# Surrogate-model predictions

CsIn4Ga3 (space group R-3m, No. 166); ML-DFT (r2SCAN); plasma frequency: 4.40 eV
Sc3B2 (space group Pbam, No. 55); ML-DFT (r2SCAN); plasma frequency: 2.10 eV
Y4SbTe2P (space group P2/m, No. 10); ML-r²SCAN+rVV10; plasma frequency: 3.45 eV
Sc8Ta4Ir3Rh9 (space group P4); ML-DFT (r2SCAN); plasma frequency: 3.57 eV